Estimates, from a fitted model

Each compound, then its ML-estimated bulk modulus [GPa]
Na2Ce(NbO4)2 (P21/c): 90
Ir0.3Os0.7: 386
Ge0.83Mo0.17: 120
VNdOsO: 154
Ti2BRh5.3Pd0.7: 237
CrZn2AlO8: 72
SrClF0.1H0.9: 42.9
SrCaOs2O9F9: 24.5
V0.2W0.8: 288
Si2Pt: 171
Mn3S (Cmcm): 100
BaCa2AlF9: 64
Nb3C: 218
Nb2S5: 46.4
Na2SrS2: 39.0
Fe2Co: 171
EuIn6: 39.9
Au0.2Rh0.8: 238
TbH3: 85
SrMg2Bi2: 36.5
CdFe2F8 (P4/mcc): 46.5
Sr2CaZn2(LaO4)2: 112
YbMg: 28.7
Pt0.01Pd0.99H: 162